Read every value below as a machine-learned estimate of what the stated method would give, not as a calculation or measurement. Some random noise has been added.

In the case of monolayer MoTe2 containing Zr occupying one Te site and a vacancy on the Mo sublattice as nearest neighbours, the binding energy (separated minus paired, all defects neutral) from ML-predicted HSE06 is 3.1 eV.
Question: For wurtzite GaN with one Cl atom in place of a host N atom sitting right next to substitutional As on the N site, what is the complex binding energy (sum of the two neutral formation energies minus that of the neutral pair) in ML-predicted HSE06? Answer: 0.46 eV.
We report the ML-predicted HSE06 defect-pair binding energy for a complex of interstitial Pd and the N interstitial at nearest-neighbour separation in HfZrO4 (remark: all defects neutral) as 4.17 eV.
For the binding energy (neutral pair relative to its separate neutral parts, positive if bound) of substitutional Co on the Al site next to Br substituting for O in α-Al2O3, ML-predicted HSE06 yields 1.8 eV.
The ML-predicted HSE06 number for the complex binding energy (sum of the two neutral formation energies minus that of the neutral pair) of the 1NN complex of interstitial Cr with Cd substituting for Ge in GeO2 (P42/mnm) is 5.25 eV.
Here the pair binding energy (energy of the isolated neutral defects minus that of the neutral pair) for Al at a site normally held by Ga paired with S substituting for N at nearest-neighbour distance in wurtzite GaN is given by ML-predicted HSE06 as 1.3 eV.
The pairwise binding energy for Au occupying one B site as a nearest neighbour of Zn at an interstitial site in BN (F-43m) (remark: all defects neutral), according to ML-predicted HSE06, is 4.27 eV.
Evaluating the defect-pair binding energy (all species neutral, positive for attraction) for the nearest-neighbour configuration of a single Pd interstitial and substitutional As on the Ti site in SrTiO3 (I4/mcm) with ML-predicted HSE06 gives about 1.3 eV.
ML-predicted HSE06 binding energy (separated minus paired, all defects neutral) for the Ni_i defect in the first coordination shell of B on the Al sublattice in θ-Al2O3: about 2.1 eV.
[ML-predicted HSE06] The defect-pair binding energy for C at a site normally held by Ga and a single Nb atom replacing Ga on neighbouring sites in zinc-blende GaAs (remark: all defects neutral) is about 0.2 eV.
